Machine-learning estimates, not calculations

Crystal, Symmetry, Case, Theory, Result
low quartz (silicon(IV) oxide), -, Si-P pair (SiO–PSi), ML-HSE06, "complex binding energy (P_Si⁻¹ + Si_O⁻² -> (P_Si-Si_O)⁻³, > 0 is attractive) 1.12 eV"
alpha-quartz GeO2, P3121, Sc on Ge's site next to Y on Ge's site, ML-HSE06, "complex binding energy (neutral defects, > 0 is attractive) 1.16 eV"